Within ML-r²SCAN+rVV10, a two-layer Zr5P2Te4 slab (remark: this method failed a lab check) is found to have an energy per unit area required to separate the layers of 0.381 J/m².
a two-layer LiTe2Cl slab was studied in ML-r²SCAN+rVV10 (remark: this method failed a lab check), where its energy per unit area required to separate the layers equals 0.325 J/m².
Within ML-r²SCAN+rVV10, a two-layer LiReO2F4 slab (remark: this method failed a lab check) is found to have an energy per unit area required to separate the layers of 0.296 J/m².
a two-layer TcTe2 slab was studied in ML-r²SCAN+rVV10 (remark: this method failed a lab check), where its energy per unit area required to separate the layers equals 0.329 J/m².
Within ML-r²SCAN+rVV10, bilayer ZrTe2 (remark: this method failed a lab check) is found to have an energy per unit area required to separate the layers of 0.323 J/m².
a two-layer AgH slab was studied in ML-r²SCAN+rVV10 (remark: this method failed a lab check), where its energy per unit area required to separate the layers equals 0.421 J/m².
a two-layer Zr2GeAsSe2 slab was studied in ML-r²SCAN+rVV10 (remark: this method failed a lab check), where its energy per unit area required to separate the layers equals 0.425 J/m².
a two-layer AuTeBr slab was studied in ML-r²SCAN+rVV10 (remark: this method failed a lab check), where its energy per unit area required to separate the layers equals 0.265 J/m².
Within ML-r²SCAN+rVV10, a two-layer NaAlI4O12 slab (remark: this method failed a lab check) is found to have an energy per unit area required to separate the layers of 0.731 J/m².
bilayer PtI4 was studied in ML-r²SCAN+rVV10 (remark: this method failed a lab check), where its energy per unit area required to separate the layers equals 0.267 J/m².
a two-layer LaGeI slab was studied in ML-r²SCAN+rVV10 (remark: this method failed a lab check), where its energy per unit area required to separate the layers equals 0.230 J/m².
Within ML-r²SCAN+rVV10, a two-layer MgGa2Se4 slab (remark: this method failed a lab check) is found to have an energy per unit area required to separate the layers of 0.246 J/m².